Properties predicted by machine learning for possibly hypothetical materials (not simulated directly).

ML-r2SCAN+SOC run on Ag2CdGeTe4 in I-4, no. 82 finished: valence spin splitting coefficient α = 0.4311 eV Å
ML-r2SCAN+SOC run on As3Ge2PZn2 in C2, no. 5 finished: valence spin splitting coefficient α = 0.3660 eV Å
ML-r2SCAN+SOC run on C10H24BaCl2N4S2 in P-1, no. 2 finished: valence spin splitting coefficient α = 0.0000 eV Å
ML-r2SCAN+SOC run on CO7SiY2 in P2, no. 3 finished: valence spin splitting coefficient α = 0.0584 eV Å